Task: estimate the ML-DFT (r2SCAN) result for Ti3Rh4Au (space group P4/mmm).
Answer: predicted band gap 0.00 eV

Task: estimate the ML-DFT (r2SCAN) result for Y7Ga4Cu6Bi3Ir2 (space group P6_3/mmc).
Answer: predicted band gap 0.00 eV

Q: What does ML-DFT (r2SCAN) give for Y7Ga6CuPd2 (space group P-3m1)?
A: The predicted band gap is 0.00 eV.

Q: What does ML-DFT (r2SCAN) give for TiTaMoCo (space group F-43m)?
A: The predicted band gap is 0.00 eV.